Rough figures, taken from calculations and perturbed at random.

As for a La-for-Zr substitution neighboring a La-for-Zr substitution in monoclinic HfZrO<sub>4</sub> (No. 7, ordered alloy phase) (remark: La_Zr–La_Zr(0) has rearranged away from the named sites; the host may rearrange around La_Zr–La_Zr(0)), the binding energy of the complex (energy cost of separating the pair) for neutral defects with approximate HSE06 hybrid DFT comes out at 0.70 eV.
For Ga on Al's site next to Si on Al's site in wurtzite AlN (P63mc), the binding energy of the complex (energy cost of separating the pair) for neutral defects at the approximate HSE06 hybrid DFT level of theory is -0.38 eV.
Based on approximate HSE06 hybrid DFT, the binding energy of the complex (energy cost of separating the pair) for neutral defects for Ag on Zn's site next to Al on Zn's site in zinc-blende ZnS (F-43m) is estimated at about 3.2 eV.
In approximate HSE06 hybrid DFT, the binding energy of the complex (energy cost of separating the pair) for neutral defects associated with a Zn-for-In substitution neighboring an O monovacancy in bixbyite In<sub>2</sub>O<sub>3</sub> is 3.2 eV.
For Sn on Ga's site next to interstitial H in InGaZnO4 (P2/m, an ordered alloy), the binding energy of the complex (energy cost of separating the pair) for neutral defects expected from approximate HSE06 hybrid DFT is about -0.56 eV.
The value we adopt for the approximate HSE06 hybrid DFT binding energy of the complex (energy cost of separating the pair) for neutral defects of a Cd-for-Ga substitution neighboring a Ga monovacancy in wurtzite GaN (No. 186) (remark: Cd_Ga–v_Ga(0) can rearrange into a lower defect; the host may rearrange around Cd_Ga–v_Ga(0); Cd_Ga–v_Ga can rearrange into a lower defect) is about 1.30 eV.
System: a Si monovacancy neighboring the O interstitial in 4H-SiC (remark: v_Si–O_i(0) can rearrange into a lower defect; v_Si–O_i can rearrange into a lower defect; v_Si can rearrange into a lower defect); functional: approximate HSE06 hybrid DFT; binding energy of the complex (energy cost of separating the pair) for neutral defects: 3.46 eV.
Method: approximate HSE06 hybrid DFT; property: binding energy of the complex (energy cost of separating the pair) for neutral defects; structure: F on C's site next to vanadium (V, which isn't a vacancy) on Si's site in 4H-SiC (P63mc); value: about 2.80 eV.
Within the approximate HSE06 hybrid DFT approximation, the binding energy of the complex (energy cost of separating the pair) for neutral defects for a Ga-for-Si substitution neighboring the H interstitial in zinc blende SiGe (No. 216, ordered alloy phase) takes the value about 1.46 eV.
Note that the approximate HSE06 hybrid DFT binding energy of the complex (energy cost of separating the pair) for neutral defects for a Ga monovacancy neighboring the Li interstitial in zinc blende GaAs (remark: the atom fills the vacancy; v_Ga can rearrange into a lower defect) is about 2.10 eV.
Density functional theory with approximate HSE06 hybrid DFT puts the binding energy of the complex (energy cost of separating the pair) for neutral defects for a Ti-for-Hf substitution neighboring a Hf monovacancy in monoclinic HfO<sub>2</sub> (remark: the host may rearrange around Ti_Hf–v_Hf(0); Ti_Hf–v_Hf can rearrange into a lower defect; the host may rearrange around v_Hf(0)) at about 0.7 eV.
The entry for an Al-for-Ti substitution neighboring a Mg-for-Ti substitution in tetragonal SrTiO<sub>3</sub> (remark: sensitive to the host's soft mode; the perfect host can distort, which the reference lacks; the host may rearrange around Al_Ti–Mg_Ti(0); the host may rearrange around Mg_Ti(0)) records the approximate HSE06 hybrid DFT binding energy of the complex (energy cost of separating the pair) for neutral defects as 0.06 eV.
For the binding energy of the complex (energy cost of separating the pair) for neutral defects for Mg on Hf's site next to Y on Zr's site in HfZrO4 (Pc, an ordered alloy) (remark: the host may rearrange around Mg_Hf–Y_Zr(0); the host may rearrange around Mg_Hf(0)), the approximate HSE06 hybrid DFT value is about 0.6 eV.
For reference, the approximate HSE06 hybrid DFT binding energy of the complex (energy cost of separating the pair) for neutral defects for Ga on Al's site next to a vacancy of N in wurtzite AlN (P63mc) is about 1.18 eV.
The approximate HSE06 hybrid DFT result for the binding energy of the complex (energy cost of separating the pair) for neutral defects of Mg on Ga's site next to P on N's site in wurtzite GaN (P63mc) (remark: Mg_Ga–P_N can rearrange into a lower defect) is 0.57 eV.
Within approximate HSE06 hybrid DFT, the binding energy of the complex (energy cost of separating the pair) for neutral defects for a substitutional As dopant neighboring a single vacancy in α-Ge comes to 1.23 eV.
